Formula  Symmetry  Case  Theory  Remark  Result
NiSnO₃  Pnma, #62  Ni vacancy (V_{Ni}) diffusion, ion charge: 2, path: the easiest  ML-r²SCAN on a learned potential's paths  -  migration barrier 2.06 eV
Cu₂CdSiS₄  Pc, #7  Cu_{Cd} center, at the chemical potential limit most favorable to the defect  ML-r²SCAN with HSE06 band edges  further charges may be stable  formation energy with Fermi level in mid gap -0.25 eV
iron rhodium (100) covered by magnesium aluminate (111)  -  -  ML-r²SCAN+rVV10  this method failed a lab check  work of separation 3.04 J/m²
Pm-3m TiRe(100) on Pnna GeAsO(001)  -  -  ML-r²SCAN+rVV10  this method failed a lab check  work of separation 3.42 J/m²